Note: every value here is a machine-learned estimate of the named method's result; none was calculated or measured. Some random noise has been added.

Within the estimated HSE06 approximation, the neutral-pair binding energy (positive when the pair is more stable than its separate neutral parts) for the Se_Si substitutional defect adjacent to the Cr-on-Si substitution in silicon takes the value 2.4 eV.
The table lists the estimated HSE06 pair binding energy for the B interstitial in the first coordination shell of the Hf_i defect in silicon (remark: all defects neutral) as about 2.1 eV.
Result for a single Fe interstitial and a single Al interstitial in adjacent positions in the CdTe lattice, estimated HSE06 level, neutral-pair binding energy: 2.1 eV.
The short answer is that the estimated r2SCAN best-site segregation energy (interface minus semiconductor interior) for a substitutional Ga atom at the boundary between SiGe(001) and a film of AuCu3 (relaxed from COD 9013496) (remark: an idealized interface) is -0.32 eV.
For reference, the estimated HSE06 neutral binding energy (referenced to the two isolated neutral defects, positive if pairing is favoured) for the nearest-neighbour configuration of substitutional Hf on the Ge site and substitutional P on the Ge site in germanium is about 1.36 eV.
Our estimated r2SCAN estimate of the energy of segregation (dopant at the optimal interface site minus dopant in the semiconductor) for a single Li interstitial in the interfacial region of HfGe/Si(110) (remark: an idealized interface) is -0.6 eV.
The table lists the estimated HSE06 pair binding strength (energy by which the neutral pair lies below its separate neutral constituents) for a single Sr atom replacing Si and Y on the Si sublattice in adjacent positions in the Si (Fd-3m) lattice as 2.3 eV.
The estimated HSE06 number for the cumulative binding energy of the Zn2SnV complex in germanium (remark: all defects neutral) is 2.7 eV.
If you need the binding energy (cost of moving the two defects far apart, all species neutral) for a complex of a single Sc interstitial and Se at a site normally held by Si at nearest-neighbour separation in SiGe, ordered as zinc blende (the real alloy is random), estimated HSE06 gives 1.2 eV.
The binding energy (cost of moving the two defects far apart, all species neutral) obtained with estimated HSE06 for Si on the O sublattice adjacent to the As-on-O substitution in GeO2 (P42/mnm) is 0.4 eV.
For a system consisting of Sc occupying one Ge site adjacent to Ru at an interstitial site in GeO2 (P42/mnm) (remark: all defects neutral), the estimated HSE06 binding energy is 3.7 eV.
Estimated r2SCAN puts the segregation energy (negative when the best interface site is more stable than a site inside the semiconductor) for interstitial Pt at the interface that SiGe(110) forms with HfSn (relaxed from COD 2310242) (remark: an idealized interface) at -2.9 eV.
If you need the neutral binding energy (referenced to the two isolated neutral defects, positive if pairing is favoured) for a single C interstitial and Bi at a site normally held by W in adjacent positions in the bulk 2H-WS2 lattice, estimated HSE06 gives about 0.6 eV.
Our estimated HSE06 estimate of the defect-defect binding energy for a pair of adjacent defects in SiC (P63mc) comprising substitutional Ba on the Si site and one Y atom in place of a host Si atom (remark: all defects neutral) is -0.37 eV.
Entry for the 1NN complex of a single Mo interstitial with C occupying one Ga site in β-Ga2O3: estimated HSE06 pairing energy (isolated neutral defects minus neutral pair, positive if bound) = 3.9 eV.
For InP in which a vacancy left by a missing In atom has captured interstitial Li, we find the estimated HSE06 complex binding energy (sum of the two neutral formation energies minus that of the neutral pair) to be about 2.5 eV.
